Ag2Ti(IO3)6 (space group R-3) / ML-DFT-r2SCAN (remark: without LO-TO splitting) / top optical phonon: 830 cm⁻¹
Ca3Sb2Ge2 (space group Immm), diffusion of interstitial Ca, path: the easiest / ML-r2SCAN on a learned potential's paths / migration barrier: 0.35 eV
Sb (antimony) (space group R-3m), isolated Mn impurity / ML-r2SCAN+rVV10 / heat of solution from its element: 0.63 eV
InAlAs2(110)–TiIr3 interface / ML-DFT-r2SCAN / interface energy: 0.88 J/m²